At the ML-r2SCAN with HSE06's shift level, amorphous N oxynitride with 35% N (remark: a learned potential made the glass; this method failed a lab check) shows an estimated Tauc gap of 4.3 eV.

According to ML-r2SCAN with HSE06's shift, amorphous titanium yttrium silicon oxide (Ti0.44Y0.33Si0.23O1.835) (remark: a learned potential made the glass; this method failed a lab check) has an estimated Tauc gap of 4.4 eV.

According to ML-r2SCAN with HSE06's shift, 65.2GeO<sub>2</sub>·26.1TiO<sub>2</sub>·6Ta<sub>2</sub>O<sub>5</sub>·2.7La<sub>2</sub>O<sub>3</sub> glass (remark: a learned potential made the glass; this method failed a lab check) has an estimated Tauc gap of 4.7 eV.

According to ML-r2SCAN with HSE06's shift, amorphous bismuth zirconium hafnium oxide (Bi0.58Zr0.34Hf0.08O1.71) (remark: a learned potential made the glass; this method failed a lab check) has an estimated Tauc gap of 3.5 eV.

At the ML-r2SCAN with HSE06's shift level, amorphous Hf-P-Si-O (cation ratio Hf:P:Si = 78:15:7) (remark: a learned potential made the glass; this method failed a lab check) shows an estimated Tauc gap of 5.7 eV.

According to ML-r2SCAN with HSE06's shift, amorphous Ge43Sn6Te30Se21 (remark: a learned potential made the glass; this method failed a lab check) has an estimated Tauc gap of 0.5 eV.

At the ML-r2SCAN with HSE06's shift level, amorphous Ge10Te67S23 (remark: a learned potential made the glass; this method failed a lab check) shows an estimated Tauc gap of 0.6 eV.

At the ML-r2SCAN with HSE06's shift level, amorphous Se-B-Sb (26 at.% B and 21 at.% Sb, balance Se) (remark: a learned potential made the glass; this method failed a lab check) shows an estimated Tauc gap of 1.5 eV.

According to ML-r2SCAN with HSE06's shift, amorphous niobium potassium phosphorus oxide (Nb0.57K0.25P0.18O2) (remark: a learned potential made the glass; this method failed a lab check) has an estimated Tauc gap of 4.3 eV.

According to ML-r2SCAN with HSE06's shift, amorphous Mo80Hf13Ta7 oxide (remark: a learned potential made the glass; this method failed a lab check) has an estimated Tauc gap of 4.0 eV.

According to ML-r2SCAN with HSE06's shift, amorphous Sb24Ge29Se42Te5 (remark: a learned potential made the glass; this method failed a lab check) has an estimated Tauc gap of 0.7 eV.

At the ML-r2SCAN with HSE06's shift level, amorphous tantalum titanium lead oxide (Ta0.41Ti0.39Pb0.2O2.005) (remark: a learned potential made the glass; this method failed a lab check) shows an estimated Tauc gap of 4.0 eV.